None of the values below was calculated or measured; each is a machine-learned estimate of what the named method would yield. Some random noise has been added.

In the case of indium on the Si sublattice placed at the Er5Si3-on-Si(100) interface (remark: an idealized interface), the segregation energy from ML-estimated r²SCAN is -1.5 eV.
Checked the ML-estimated HSE association energy for neutral pair from neutral constituents (isolated defects minus complex) for the complex formed by a substitutional Sb impurity at the O site and a substitutional Na impurity at the Zr site in ordered Hf₀.₅Zr₀.₅O₂ (Pc, No. 7, atomically ordered alloy) and got about 5.6 eV.
The ML-estimated r²SCAN data give the bulk-to-interface segregation energy for the sulfur-on-Si substitution at the buried interface of RhO2-covered Si(110) (remark: an idealized interface) as about -3.4 eV.
We consider SrF2(111) covered first with phosphorus at 8.3 atoms per nm² and then with Ni(001) (remark: not checked against measurements), for which the ML-estimated r²SCAN separation energy per unit area (after relaxation, impurity kept on the side that minimizes the energy) is 0.1 J m⁻².
For a nearest-neighbor Cr<sub>i</sub>–As<sub>Ge</sub> pair in α-germanium, the E<sub>bind</sub> for neutral pair from neutral constituents (> 0 is attractive) at the ML-estimated HSE level of theory is 0.3 eV.
Result for an interstitial silver atom bound to a vacancy decorated with four Sn on adjacent substitutional sites in diamond-cubic germanium, ML-estimated HSE level, sequential binding energy (energy with which the preformed neutral cluster holds one further neutral interstitial): 1.8 eV.
The short answer is that the ML-estimated r²SCAN segregation energy (negative when the best interface site is more stable than a site inside the semiconductor) for one carbon atom in an interstitial position at the interface between HfGe2 and Si(110) (remark: an idealized interface) is about -2.04 eV.
